Properties predicted by machine learning for real and hypothetical materials (not calculations)

With ML-DD-RSH-CAM, we obtain for sulfur-site nitrogen (NS) in ZnIn₂Se₂S₂ (space group P1) (remark: further charges may be stable) an ε(-1/0) − Ev of 1.67 eV.
Calculations on silicon-site aluminum (AlSi) in Ag₂CdSiSe₃S (space group Cm) with ML-r2SCAN+rVV10 with HSE06 band edges (remark: further charges may be stable) yield an ε(-1/0) − Ev of 0.09 eV.
With ML-r2SCAN with HSE06 band edges, we obtain for magnesium-site copper (Cu_Mg) in magnesium pyrovanadate (space group P2₁/c) (remark: further charges may be stable) an ε(-1/0) − Ev of 3.46 eV.
With ML-HSE, we obtain for beryllium-site vanadium in beryllium sulphide (space group F4̄3m) (remark: further charges may be stable) an ε(-1/0) − Ev of 4.01 eV.
With ML-DD-RSH-CAM, we obtain for barium-site potassium (KBa) in BaAl₂O(BO₃)₂ (space group R32) (remark: further charges may be stable) an ε(-1/0) − Ev of 2.55 eV.
With ML-DD-RSH-CAM, we obtain for gallium-site vanadium in GaAl₂Sb₃ (space group Cc) (remark: further charges may be stable) an ε(-1/0) − Ev of 0.90 eV.
With ML-r2SCAN+rVV10 with HSE06 band edges, we obtain for Ag on Mg's site in Ag2MgGeTe4 (space group I-42m) (remark: further charges may be stable) an ε(-1/0) − Ev of 0.06 eV.
Calculations on F vacancy in Cs2KLiSiSnF10 (space group Cmcm) with ML-r2SCAN with HSE06 band edges (remark: further charges may be stable) yield an ε(-1/0) − Ev of 4.60 eV.
With ML-r2SCAN+rVV10 with HSE06 band edges, we obtain for a hydrogen interstitial defect (Hᵢ) in Ag₃NbS₄ (space group P4̄3m) (remark: further charges may be stable) an ε(-1/0) − Ev of 1.76 eV.
With ML-DD-RSH-CAM, we obtain for selenium-site antimony (SbSe) in Bi₃InSn₂Se₈ (space group C2/m) (remark: further charges may be stable) an ε(-1/0) − Ev of 0.04 eV.
Calculations on Au on Ge's site in Al2Ge2O7 (space group C2/c) with ML-r2SCAN with HSE06 band edges (remark: further charges may be stable) yield an ε(-1/0) − Ev of 2.86 eV.
With ML-HSE, we obtain for phosphorus-site sulfur (SP) in trimagnesium phosphate (space group R3̄m) (remark: further charges may be stable) an ε(-1/0) − Ev of 5.07 eV.
Calculations on fluorine-site sulfur (SF) in barium fluoride (space group Fm3̄m) with ML-r2SCAN with HSE06 band edges (remark: further charges may be stable) yield an ε(-1/0) − Ev of 4.75 eV.
Calculations on selenium-site nitrogen (NSe) in Be₂TeSe (space group Cm) with ML-r2SCAN+rVV10 with HSE06 band edges (remark: further charges may be stable) yield an ε(-1/0) − Ev of 0.10 eV.
With ML-DD-RSH-CAM, we obtain for a fluorine vacancy (VF) in K₃(GeO₃)F (space group R3̄c) (remark: further charges may be stable) an ε(-1/0) − Ev of 7.48 eV.
With ML-HSE, we obtain for Pd on Ge's site in Ge3N4 (space group P63/m) (remark: further charges may be stable) an ε(-1/0) − Ev of 1.71 eV.
Calculations on B on O's site in Pb3SiO5 (space group P21) with ML-r2SCAN with HSE06 band edges (remark: further charges may be stable) yield an ε(-1/0) − Ev of 2.21 eV.
With ML-r2SCAN+rVV10 with HSE06 band edges, we obtain for tin-site antimony (SbSn) in Ag₂SnTeS₂ (space group Imm2) (remark: further charges may be stable) an ε(-1/0) − Ev of 0.74 eV.
With ML-r2SCAN with HSE06 band edges, we obtain for oxygen-site selenium (SeO) in calcium metaphosphate (space group P3̄1m) (remark: further charges may be stable) an ε(-1/0) − Ev of 6.05 eV.
With ML-r2SCAN with HSE06 band edges, we obtain for a native titanium interstitial (Tiᵢ) in calcium titanium oxide (space group P1̄) (remark: further charges may be stable) an ε(-1/0) − Ev of 5.08 eV.
Calculations on nitrogen on the gallium site (NGa) in GaAl₃N₄ (space group Pmn2₁) with ML-HSE (remark: further charges may be stable) yield an ε(-1/0) − Ev of 2.57 eV.
With ML-HSE, we obtain for N on Ti's site in TiTaN3 (space group R-3) (remark: further charges may be stable) an ε(-1/0) − Ev of 1.37 eV.
With ML-DD-RSH-CAM, we obtain for a hydrogen interstitial defect (Hᵢ) in aluminium niobate (space group C2/m) (remark: further charges may be stable) an ε(-1/0) − Ev of 5.98 eV.
Calculations on a silver vacancy (VAg) in AgZnInS₃ (space group Cm) with ML-DD-RSH-CAM (remark: further charges may be stable) yield an ε(-1/0) − Ev of 0.17 eV.
With ML-r2SCAN with HSE06 band edges, we obtain for Cs vacancy in CsLaMo2O8 (space group Pbcn) (remark: further charges may be stable) an ε(-1/0) − Ev of 1.37 eV.
With ML-r2SCAN with HSE06 band edges, we obtain for fluorine-site sulfur (SF) in BaTaF₇ (space group Pa3̄) (remark: further charges may be stable) an ε(-1/0) − Ev of 4.84 eV.
With ML-HSE, we obtain for a magnesium vacancy (VMg) in AgMg₂AlSe₄ (space group I4̄2m) (remark: further charges may be stable) an ε(-1/0) − Ev of 0.84 eV.
Calculations on germanium-site chromium (CrGe) in BaAg₂GeSe₄ (space group I222) with ML-r2SCAN+rVV10 with HSE06 band edges (remark: further charges may be stable) yield an ε(-1/0) − Ev of 0.28 eV.
Calculations on antimony-site chromium (CrSb) in bismuth antimonate (space group C2/c) with ML-HSE (remark: further charges may be stable) yield an ε(-1/0) − Ev of 1.43 eV.
With ML-HSE, we obtain for selenium-site nitrogen (NSe) in SrCa₂Se₃ (space group P3̄m1) (remark: further charges may be stable) an ε(-1/0) − Ev of 1.07 eV.
With ML-DD-RSH-CAM, we obtain for calcium-site lithium (LiCa) in CaAgSbTe₃ (space group P2₁/m) (remark: further charges may be stable) an ε(-1/0) − Ev of 0.00 eV.
Calculations on tellurium-site iron (FeTe) in barium tritelluride (space group P4̄2₁m) with ML-HSE (remark: further charges may be stable) yield an ε(-1/0) − Ev of 0.77 eV.